Estimates, from a fitted model

# ML-estimated fundamental gap [electron-volts]; ML-estimated polycrystalline bulk modulus [GPa]
In0.5As1.5S0.15, 1.0 45
Ag0.8Cu0.2AlSiSe4, 2.8 44
Zn0.9Co0.1S, 3.1 75
CuGa0.8In0.2Te2, 1.2 49
AsNdSe, 0.9 80
EuLu2Te4, 1.2 43
In3K2NaS6, 3.0 32
Cd3Li6S14Sn3Zn2, 2.8 44
K2Sc0.2In0.8Si2O6F, 5.6 70
Mg0.67Sr0.33Se, 3.7 52
Ba2CaO6S, 5.2 110
Ba2Bi2ClGdO6, 2.9 52
HgI4Li2, 2.8 14
TmCu2.5Na0.5Te3, 0.8 45
Ag3BrSe, 0.8 44
Rb0.6Cs0.4TaPbS4, 1.7 27
MgNa2S8Sn3, 2.2 38
AsNa2, 0.76 28
Ba0.37Eu0.001ClI1.629, 1.9 11
BiCl7Gd2, 3.5 34
Pb0.93Ag0.07Se [Fm-3m, no. 225], 0.29 51
CsGdCdSe2.7Te0.3, 2.6 26
DyNbS4 [C2/c, no. 15], 1.6 80
GdBr2.4F0.6, 4.8 31